## hexagonal La (0001)/tetragonal Ca₄As₂O (001) contact
ML-r2SCAN+rVV10 with HSE06 band edges results
remark: this method failed a lab check
n-type barrier height: 0.04 eV

## Ag2ScTe3 (C2/m), (130) surface
ML-r2SCAN+rVV10 results
γ_surf: 0.41 J m⁻²